Values estimated by a neural network for possibly hypothetical materials (not calculations):

We ran ML-r²SCAN+rVV10 on Ag2HgSiTe2Se2 (space group #5) and found that its shear modulus is 13 GPa. When Sr2SF2 (space group P-3m1) is calculated with ML-r²SCAN+rVV10, the shear modulus is 36 GPa. We ran ML-DFT-r2SCAN on NiZr3 (space group C2/m) and found that its shear modulus is 36 GPa. When Ca3HfP4 (space group #65) is calculated with ML-DFT-r2SCAN, the shear modulus is 44 GPa.